monoclinic CdZn<sub>2</sub>O<sub>3</sub> in Cc, no. 9
functional: ML-r2SCAN, without spin-orbit coupling, over all directions
effective mass of electrons: 0.145 mₑ

orthorhombic TlAs<sub>3</sub>Rh<sub>2</sub>O<sub>12</sub> in Cmmm, no. 65
functional: ML-r2SCAN
effective mass of electrons: 0.54 mₑ

rhombohedral Y<sub>4</sub>Zn<sub>3</sub>CuO<sub>10</sub> in R3, no. 146
functional: ML-r2SCAN
effective mass of electrons: 10.8 mₑ

monoclinic Si<sub>3</sub>PH<sub>9</sub> in P2<sub>1</sub>/c, no. 14
functional: ML-r2SCAN+rVV10
effective mass of electrons: 0.95 mₑ

tetragonal Rb<sub>5</sub>PoSeS<sub>8</sub> in P-42<sub>1</sub>m, no. 113
functional: ML-r2SCAN+rVV10
effective mass of electrons: 2.41 mₑ

orthorhombic Cs<sub>2</sub>SrCdBi<sub>2</sub> in Pmc2<sub>1</sub>, no. 26
functional: ML-r2SCAN+rVV10
effective mass of electrons: 0.104 mₑ

tetragonal Rb<sub>2</sub>CuMgCl<sub>6</sub> in I4/mmm, no. 139
functional: ML-r2SCAN+U
effective mass of electrons: 5.4 mₑ

trigonal SrPtSi<sub>3</sub>O<sub>9</sub> in P-3m1, no. 164
functional: ML-r2SCAN+rVV10
effective mass of electrons: 4.4 mₑ

Y3NbO7 in Cmmm
functional: ML-r2SCAN
effective mass of electrons: 1.79 mₑ

V2Cr2GaCoO10 in P-1
functional: ML-r2SCAN+U
effective mass of electrons: 7.4 mₑ

Pu2CuAgCl12 in C2/m
functional: ML-r2SCAN+rVV10
effective mass of electrons: 6.1 mₑ

triclinic H<sub>3</sub>C<sub>5</sub>SeClO in P1, no. 1
functional: ML-r2SCAN+rVV10
effective mass of electrons: 3.4 mₑ

ZnGa4As4Te in Pna21
functional: ML-HSE06 with spin-orbit coupling where it matters, over all directions
effective mass of electrons: 0.081 mₑ

tetragonal Ba<sub>2</sub>Au<sub>2</sub>SeSF<sub>2</sub> in P4mm, no. 99
functional: ML-r2SCAN
effective mass of electrons: 0.38 mₑ

Cd7BeTe8 in F-43m
functional: ML-r2SCAN+rVV10
effective mass of electrons: 0.117 mₑ

monoclinic Cd<sub>2</sub>TeO<sub>4</sub> in C2/c, no. 15
functional: ML-r2SCAN+rVV10
effective mass of electrons: 0.86 mₑ